Surrogate-model predictions for possibly hypothetical materials (not simulated directly)

We ran ML-r²SCAN+rVV10 on cubic sodium chloride (100) on cubic ceria(111) (remark: this method failed a lab check) and found that its work of separation W_sep is 0.45 J/m².
We ran ML-DFT (r2SCAN) on the NiTa3 (110) surface (Pm-3m) and found that its electron work function is 4.13 eV.
We ran ML-DFT (r2SCAN) on the Sr3Ag4Zn2 (11-1) surface (C2/m) and found that its electron work function is 2.82 eV.
We ran ML-DFT (r2SCAN) on Ti4Cu3Mn (P4/mmm) and found that its K0 is 143 GPa.
When the Rh3Mg (213) surface (I4/mmm) is calculated with ML-DFT (r2SCAN), the electron work function is 4.39 eV.
We ran ML-DFT (r2SCAN) on K2Zn5As4 (Cmcm) and found that its estimated bandgap is 0.57 eV.
We ran ML-DFT (r2SCAN) on Mg7Al2In5GeRu3 (Cmmm) and found that its estimated bandgap is 0.00 eV.
When the Y4CoNi4Te9 (211) surface (Pnma) is calculated with ML-RPBE, the H adsorption energy (RPBE) is -0.32 eV.